Machine-learning estimates, not calculations

| compound | functional | remark | result |
|---|---|---|---|
| Cu2O(111) covered by ErSb(100) | ML-predicted r2SCAN+rVV10 | this method failed a lab check: work of separation | interface separation energy 1.7 J/m² |
| Cu6Sn5(100) covered by LaRh(010) | ML-predicted r2SCAN+rVV10 | - | interface separation energy 1.9 J/m² |
| TaC(110)–La(001) interface | ML-predicted r2SCAN+rVV10 | this method has passed no lab check, and failed one on pairs that react | work of interfacial separation per unit area 3.7 J/m² |
| Ni3N(11-21) covered by Ni3Se2(10-11) | ML-predicted r2SCAN+rVV10 | - | interface separation energy 2 J/m² |
| NdHg(110) covered by YB12(100) | ML-predicted r2SCAN+rVV10 | - | interface separation energy 2.6 J/m² |
| Sc(0001) on KBr(110) (rock salt structure) | ML-predicted r2SCAN+rVV10 | this method failed a lab check: a work of adhesion's change between two substrates | work of interfacial separation per unit area 0.6 J/m² |
| V3S(100) covered by PdSb2(100) | ML-predicted r2SCAN+rVV10 | - | interface separation energy 2.3 J/m² |
| Pm-3m YZn(100) on Fm-3m ScS(100) | ML-predicted r2SCAN+rVV10 | - | interface separation energy 1.9 J/m² |
| Ti5Si3(10−10)–Zr(0001) interface | ML-predicted r2SCAN+rVV10 | this method has passed no lab check, and failed one on pairs that react | work of interfacial separation per unit area 3.8 J/m² |
| CuAl2(110) covered by Au(110) | ML-predicted r2SCAN+rVV10 | - | interface separation energy 2.9 J/m² |
| KSmS2(0001) covered by Ni3Sn4(20-1) | ML-predicted r2SCAN+rVV10 | this method failed a lab check: work of separation | interface separation energy 0.5 J/m² |
| Ta-terminated tungsten carbide-type TaN(10−11)–K(110) interface | ML-predicted r2SCAN+rVV10 | this method has passed no lab check, and failed one on pairs that react | work of interfacial separation per unit area 1 J/m² |
| BaCu2S2(001) covered by ZrRu(111) | ML-predicted r2SCAN+rVV10 | this method failed a lab check: work of separation | interface separation energy 3.5 J/m² |
| Sr2GeSe4(100) covered by CuGaS2(110) | ML-predicted r2SCAN+rVV10 | - | interface separation energy 0.7 J/m² |
| Na4OI2(001) covered by YOF(0001) | ML-predicted r2SCAN+rVV10 | - | interface separation energy 0.2 J/m² |
| NiGe(011)–V(110) interface | ML-predicted r2SCAN+rVV10 | this method has passed no lab check, and failed one on pairs that react | work of interfacial separation per unit area 3.8 J/m² |
| TbZn(110) covered by Fe(110) | ML-predicted r2SCAN+rVV10 | - | interface separation energy 3.4 J/m² |
| Pt-terminated PtCoO2(0001)–Pb(111) interface | ML-predicted r2SCAN+rVV10 | this method has passed no lab check, and failed one on pairs that react | work of interfacial separation per unit area 3.5 J/m² |
| F-43m BeTe(110) on Pm-3m Ca3SnO(110) | ML-predicted r2SCAN+rVV10 | - | interface separation energy 0.5 J/m² |
| YF3(010) covered by Rb2S(110) | ML-predicted r2SCAN+rVV10 | - | interface separation energy 0.4 J/m² |
| monoclinic BiVO4(110) covered by Cr3C(001) | ML-predicted r2SCAN+rVV10 | this method failed a lab check: work of separation | interface separation energy 2.1 J/m² |